A fitted model's guesses (not calculations):

When the $\mathrm{V_{Al}}$ defect in GaAl$_2$P$_3$ (space group #9) is calculated with ML-r²SCAN with HSE06 band edges (remark: further charges may be stable), the transition level above valence band (0/-1) is 1.00 eV.